Estimates, from a fitted model

# ML-estimated energy gap [eV]; ML-estimated formation enthalpy [eV/atom]; ML-estimated mean atomic volume [Å³ per atom]; ML-estimated volume modulus [gigapascals]; ML-estimated thermal conductivity λ [W m⁻¹ K⁻¹]
Ag4TeS5, 1.29, -0.11, 20.8, 48, 3.26
Zn2SiTe4, 1.68, -0.41, 29.3, 35, 2.31
Si0.92Ge0.08C, 2.85, -0.33, 10.53, 220, 133
ordered LuI0.25Cl0.75O, 5.30, -3.26, 19.42, 47, 3.69
Cc AlAgTeS, 2.57, -0.66, 24.8, 56, 0.77
C2.96Si0.04N4, 4.20, 0.48, 15.08, 22, 10.6
Ag0.8Cu0.2AlSe2, 2.61, -0.74, 23.5, 60, 0.71
Cc Cd2HgTe2.7Se0.3, 0.62, -0.40, 33.0, 42, 0.78
CsGaGe3S8, 3.17, -0.76, 25.8, 25, 0.95
Sr5Ce3Zr2O15, 3.73, -3.57, 15.01, 120, 2.96
AlBiI6, 1.96, -0.59, 41.8, 11, 0.416
RbAlSe2, 3.53, -1.37, 30.7, 19, 1.19
Cs2Cd6S7, 2.51, -0.92, 27.3, 36, 1.37
P4mm PbTi0.1Sn0.9O3, 3.41, -1.71, 13.82, 110, 2.52
K0.9S3Tl0.1YbZn, 2.39, -1.64, 23.6, 38, 1.62
Zn6P7, 1.34, -0.31, 17.71, 80, 2.78
Rb15Sn10Te21, 1.27, -0.76, 42.1, 13, 0.58
SrY2Ti3S10, 0.88, -1.85, 20.6, 69, 0.76
As0.6S0.4, 2.15, -0.14, 25.6, 11, 1.84
SrZn0.75Cu0.25SeF, 2.42, -2.35, 19.49, 62, 1.42
Sn3MoO6, 2.30, -1.70, 16.58, 29, 2.86
LuSmS3, 2.18, -2.33, 22.4, 80, 1.39
Sr3S3ClO8, 5.40, -2.39, 15.79, 53, 1.57
PrV2O5, 0.73, -2.98, 12.01, 130, 2.97